Estimated by a model fitted to DFT

[ML-predicted r²SCAN+rVV10] BaAgSb(101̄2) with a HfRu(110) overlayer (remark: this method failed a lab check: work of separation): work of separation = 1.96 J/m²
[ML-predicted r²SCAN+rVV10] Co₃O₄(100) with a hexagonal NbN(101̄0) overlayer (remark: this method failed a lab check: work of separation): work of separation = 2.84 J/m²
[ML-predicted r²SCAN+rVV10] ThRh₃(100) with a PdAs₂(100) overlayer: work of separation = 4.03 J/m²
[ML-predicted r²SCAN+rVV10] BaWO₄(001) with a Ba₂HfS₄(001) overlayer: work of separation = 0.52 J/m²